Neural-network predictions (not calculations):

[an ML model of a dielectric-dependent hybrid + spin-orbit coupling] β-Al1.25In0.25Ga0.5O3/β-Ga1.75Al0.25O3 heterostructure, coherently strained to (−201)-oriented β-Al1.5Ga0.5O3 (remark: this method failed a lab check): electron barrier from the first layer into the second = -0.54 eV